Machine-learning estimates (not simulated directly)

compound, symmetry, functional, photon energy hν at the 1 per micron onset of direct absorption [eV]
Ca5MnN4, Pmmn, ML-r2SCAN shifted to the HSE06 gap, 1.56